Machine-learning estimates (not simulated directly).

With ML-HSE06 + spin-orbit coupling, we obtain for the junction between ZnSe$_{1-x}$Te$_x$ (x = 0.125) and In$_x$Al$_{1-x}$As (x = 0.1875), coherently strained to (001)-oriented AlP (remark: this method failed a lab check) an electron barrier from the first layer into the second of -0.22 eV.